Output of a DFT surrogate for materials that may not exist (not first-principles results)

InPbI (space group Cmcm), (001) surface by ML-r²SCAN+rVV10 => E_surf 0.25 J/m^2
monolayer Bi2Se3 on Ti(0001) by ML-r²SCAN+rVV10 => unrelaxed work of separation W_sep 5.69 J/m^2